Estimates for ideal, clean interfaces

Within ML-r2SCAN+rVV10, a film of LaOF(001) on t-ZrO2(001) is found to have a W_sep of 1.87 J/m².